Estimates for ideal, clean interfaces

When a rhombohedral LiPb(11-20)/cubic TaIr3(110) junction is calculated with estimated r²SCAN+rVV10, the work of separation is 3.17 J/m².

When a tetragonal CoGa3(100)/cubic Si(100) junction is calculated with estimated r²SCAN+rVV10 (remark: this method failed a lab check: work of separation), the work of separation is 2.36 J/m².